ML-r2SCAN+rVV10 gives Zr(0001) deposited on TiO₂(101) (rutile structure) (remark: this method failed a lab check) an interfacial work of separation of 3.25 J m-2.
ML-HSE06+SOC predicts that the interface of Al₀.₈₁₂₅Ga₀.₁₈₇₅As₀.₅Sb₀.₅ with Ge grown on Si(110) (remark: this method failed a lab check) has a barrier height for electrons going from Al₀.₈₁₂₅Ga₀.₁₈₇₅As₀.₅Sb₀.₅ to Ge of 0.31 eV.
ML-r2SCAN+rVV10 gives an As(01-12) contact to 1L-SnS₂ an unrelaxed separation energy per unit area of 0.33 J m-2.
ML-r2SCAN+rVV10 with HSE06 band edges predicts that Cd replacing Ag (Cd(Ag)) in AgZnGaTe₃ [Cm, monoclinic] (remark: further charges may be stable) has a donor level (0/+) above E_v of 0.97 eV.
ML-r2SCAN+rVV10 predicts that 51WO₃·49SiO₂ glass (remark: a learned potential made the glass) has a ΔE_f of -2.51 eV/atom.
ML-HSE06 predicts that interstitial H in Ag2In2Te3S [C2] (remark: further charges may be stable) has a donor level (0/+) above E_v of 1.05 eV.
ML-r2SCAN gives dilute-limit W incorporation in Ir [Fm-3m, cubic] a solution energy relative to the elemental solute of -1.21 eV.
ML-r2SCAN predicts that ordered Mg₀.₁₂₅Zn₀.₈₇₅Te₀.₂₅S₀.₇₅ [P-31c, trigonal] (remark: without LO-TO splitting) has a maximum zone-center phonon frequency (no LO-TO splitting) of 357 cm-1.
ML-r2SCAN with HSE06's shift predicts that 80La₂O₃·10.5Ta₂O₅·9.5ZrO₂ glass (remark: a learned potential made the glass; this method failed a lab check) has an estimated Tauc band gap of 4.99 eV.
ML-r2SCAN gives K₈OSe₃ [I4/mmm, tetragonal] an estimated energy gap of 2.01 eV.
ML-r2SCAN gives a (0 1 1)-oriented Na₅InS₄ surface [P2₁/m, monoclinic] (from the bulk band edges) an E_vac − E_VBM of 4.44 eV.
ML-r2SCAN gives Co₅₅Ga₄P₄₁ glass (remark: a learned potential made the glass) a ΔE_f of -0.29 eV/atom.